Machine-learning estimates, not calculations

* ferroelectric orthorhombic HfO2, Sn_Hf-Li_i: ML-estimated hybrid DFT (HSE06) (remark: shallow levels aren't counted) ε(+/-) − E_v 4.42 eV